Machine-learning estimates, not calculations

[ML-predicted r2SCAN meta-GGA] zinc-blende gallium arsenide in F-43m, No. 216, Zr_{i} migration, q = +4: migration barrier = 2.28 eV
[ML-HSE06 hybrid DFT] cubic indium phosphide in F-43m, No. 216, C–F defect pair (C_{P}–F_{i}): binding energy (positive if they attract) (C_P(-1) + F_i(-1) → C_P–F_i(-2)) = -0.25 eV
[ML-HSE06 hybrid DFT] monoclinic HfO2 in P21/c, Sn on Hf's site next to interstitial C: binding energy (positive if they attract) (Sn_Hf(0) + C_i(+2) → Sn_Hf–C_i(+2)) = 0.57 eV
[estimated HSE06 hybrid DFT] zinc-blende ZnS, Al–Na defect pair (AlZn–NaZn): binding energy (positive if they attract) (Al_Zn(+1) + Na_Zn(-1) → Al_Zn–Na_Zn(0)) = 0.52 eV
[surrogate HSE06 hybrid DFT] wurtzite GaN in P63mc, S on N's site next to Sb on Ga's site: binding energy (positive if they attract) (S_N(+1) + Sb_Ga(+2) → S_N–Sb_Ga(+3)) = -1.43 eV
[ML-HSE06 hybrid DFT] alpha-alumina, S–Cu defect pair (S_{O}–Cu_{i}) (remark: shallow levels aren't counted): transition level above valence band (+5/+4) = 0.3 eV
[ML-estimated HSE06 hybrid DFT] tetragonal zirconium silicate in I4_1/amd, No. 141, B–C defect pair (BSi–CO): binding energy (positive if they attract) (Fermi level at mid-gap) = 1.82 eV
[ML-estimated HSE06 hybrid DFT] hexagonal lanthanum oxide in P-3m1, No. 164, C–Hf defect pair (CO–HfLa): binding energy (positive if they attract) (C_O(-2) + Hf_La(-1) → C_O–Hf_La(-3)) = 0.38 eV
[ML-predicted HSE06 hybrid DFT] monoclinic zirconia in P2_1/c, No. 14, Ag–C defect pair (AgZr–CO): binding energy (positive if they attract) (Ag_Zr(-3) + C_O(+3) → Ag_Zr–C_O(0)) = 3.22 eV
[ML-estimated HSE06 hybrid DFT] cubic scandium oxide in Ia-3, No. 206, C–P defect pair (CSc–PSc) (remark: shallow levels aren't counted): transition level above valence band (+1/-1) = 3.97 eV
[ML-HSE06 hybrid DFT] 4H-silicon carbide, Bi–F defect pair (Bi_{C}–F_{i}): binding energy (positive if they attract) (Bi_C(+2) + F_i(-1) → Bi_C–F_i(+1)) = 1.71 eV
[ML-estimated r2SCAN meta-GGA] bixbyite yttrium oxide in Ia-3, No. 206, diffusion of Y-site K via Y vacancies, q = -5: migration barrier = 2.44 eV
[estimated HSE06 hybrid DFT] 2H-aluminum nitride, As–Sn defect pair (AsN–SnAl): binding energy (positive if they attract) (As_N(+3) + Sn_Al(+1) → As_N–Sn_Al(+4)) = -1.23 eV
[ML-estimated HSE06 hybrid DFT] rutile GeO2 in P42/mnm, Lu on Ge's site next to interstitial Co: binding energy (positive if they attract) (Lu_Ge(-1) + Co_i(+2) → Lu_Ge–Co_i(+1)) = 1.13 eV
[ML-estimated HSE06 hybrid DFT] monoclinic HZO in Pc, No. 7, Ge–Ti defect pair (GeHf–TiHf), an ordered alloy (remark: shallow levels aren't counted): transition level above valence band (-1/-3) = 4.31 eV
[estimated HSE06 hybrid DFT] monoclinic IGZO in P2/m, No. 10, Si–vacancy defect pair (SiGa–VIn), an ordered alloy: binding energy (positive if they attract) (Fermi level at mid-gap) = 1.06 eV
[estimated r2SCAN meta-GGA] zinc-blende cadmium telluride in F-43m, No. 216, diffusion of Cd-site Cu via Cd vacancies, q = -3: migration barrier = 1.28 eV
[ML-predicted HSE06 hybrid DFT] beta-Ga2O3 in C2/m, S on O's site next to Ta on Ga's site (remark: shallow levels aren't counted): transition level above valence band (+1/0) = 3.67 eV
[ML-HSE06 hybrid DFT] 2H-tungsten diselenide, H–N defect pair (H_{i}–N_{i}) (remark: shallow levels aren't counted): transition level above valence band (+2/0) = 0.01 eV
[ML-estimated HSE06 hybrid DFT] ceria (CeO2) in Fm-3m, No. 225, B–Ti defect pair (BCe–TiCe): binding energy (positive if they attract) (B_Ce(-1) + Ti_Ce(-1) → B_Ce–Ti_Ce(-2)) = 0.38 eV
[ML-r2SCAN meta-GGA] zinc-blende gallium antimonide in F-43m, No. 216, S_{i} migration, q = +2: migration barrier = 1.02 eV
[surrogate HSE06 hybrid DFT] cubic carbon in Fd-3m, No. 227, Si–C defect pair (Si_{C}–C_{i}) (remark: shallow levels aren't counted): transition level above valence band (0/-1) = 3.33 eV
[ML-estimated HSE06 hybrid DFT] tetragonal hafnium silicate in I4_1/amd, No. 141, Co–Fe defect pair (Co_{i}–Fe_{i}): binding energy (positive if they attract) (Co_i(0) + Fe_i(0) → Co_i–Fe_i(0)) = 0.66 eV
[ML-r2SCAN meta-GGA] BeO in P63mc, P migration by the interstitial mechanism, wurtzite, charge +5: migration barrier = 3.25 eV